Within ML-DFT-r2SCAN, orthorhombic strontium copper sulfide (SrCu2S2) in Fddd is found to have an average linear thermal expansion coefficient at 300 K of 17.7 ppm/°C.

trigonal Er2CTe in P3m1 was studied in ML-DFT-r2SCAN, where its average linear thermal expansion coefficient at 300 K equals 9.7 ppm/°C.

Within ML-r2SCAN, quasi-harmonic to first order, RuPdSbO6 in P312 is found to have an αV/3 at 300 K (r2SCAN) of 5.6 ppm/°C.

orthorhombic intermetallic Y11Mg9Ni4 in Cmmm was studied in ML-r2SCAN, quasi-harmonic to first order, where its αV/3 at 300 K (r2SCAN) equals 13.5 ppm/°C.

Within ML-r2SCAN, quasi-harmonic to first order, cubic intermetallic LaNi in Pm-3m is found to have an αV/3 at 300 K (r2SCAN) of 14.6 ppm/°C.

Within ML-DFT-r2SCAN, orthorhombic PbP2N4 in Pna21 is found to have an average linear thermal expansion coefficient at 300 K of 5.2 ppm/°C.

Within ML-DFT-r2SCAN, tetragonal Ni2MnSr2As2O2 in I4/mmm is found to have an average linear thermal expansion coefficient at 300 K of 14.4 ppm/°C.

monoclinic Sr3Al6Si4C4O13 in P21/m was studied in ML-r2SCAN, quasi-harmonic to first order, where its αV/3 at 300 K (r2SCAN) equals 3.9 ppm/°C.

rhombohedral intermetallic Al4RuGa2 in R-3m was studied in ML-r2SCAN, quasi-harmonic to first order, where its αV/3 at 300 K (r2SCAN) equals 13.6 ppm/°C.

tetragonal InGeTaO6 in P42nm was studied in ML-r2SCAN, quasi-harmonic to first order, where its αV/3 at 300 K (r2SCAN) equals 4.5 ppm/°C.

Within ML-r2SCAN, quasi-harmonic to first order, trigonal K10Hf3Sn2Ge5O25 in P-3 is found to have an αV/3 at 300 K (r2SCAN) of 9.7 ppm/°C.

monoclinic scandium sulfide (Sc3S4) in C2/m was studied in ML-r2SCAN, quasi-harmonic to first order, where its αV/3 at 300 K (r2SCAN) equals 11.4 ppm/°C.

monoclinic Bi2(SO4)3 in C2/c was studied in ML-r2SCAN, quasi-harmonic to first order, where its αV/3 at 300 K (r2SCAN) equals 13.5 ppm/°C.

tetragonal intermetallic Ni3Ag in P4/nmm was studied in ML-r2SCAN, quasi-harmonic to first order, where its αV/3 at 300 K (r2SCAN) equals 14.2 ppm/°C.

orthorhombic praseodymium aluminum silicide (Pr3AlSi2) in Pnma was studied in ML-r2SCAN, quasi-harmonic to first order, where its αV/3 at 300 K (r2SCAN) equals 10.3 ppm/°C.

Within ML-DFT-r2SCAN, Zn14In2Si7Sn in P-43m is found to have an average linear thermal expansion coefficient at 300 K of 16.0 ppm/°C.

triclinic AgH17C19N4O4 in P-1 was studied in ML-r2SCAN+rVV10, quasi-harmonic to first order, where its αV/3 at 300 K (r2SCAN) equals 20.1 ppm/°C.

Within ML-r2SCAN, quasi-harmonic to first order, hexagonal intermetallic CaScMo3Rh in P-6 is found to have an αV/3 at 300 K (r2SCAN) of 8.3 ppm/°C.

Within ML-r2SCAN, quasi-harmonic to first order, Hf2TiTaGa3 in P6mm is found to have an αV/3 at 300 K (r2SCAN) of 8.1 ppm/°C.

Within ML-r2SCAN, quasi-harmonic to first order, orthorhombic Ta4SbSe in Cmmm is found to have an αV/3 at 300 K (r2SCAN) of 9.4 ppm/°C.

Within ML-r2SCAN+rVV10, quasi-harmonic to first order, hexagonal B6O3N4 in P63/m is found to have an αV/3 at 300 K (r2SCAN) of 5.3 ppm/°C.

hexagonal intermetallic Sc2Ga17 in P63/mmc was studied in ML-r2SCAN, quasi-harmonic to first order, where its αV/3 at 300 K (r2SCAN) equals 19.7 ppm/°C.

Within ML-r2SCAN, quasi-harmonic to first order, orthorhombic radium nickel oxide (RaNi2O3) in Immm is found to have an αV/3 at 300 K (r2SCAN) of 12.1 ppm/°C.

Within ML-DFT-r2SCAN, trigonal Zn6Ge3O11 in P3 is found to have an average linear thermal expansion coefficient at 300 K of 4.5 ppm/°C.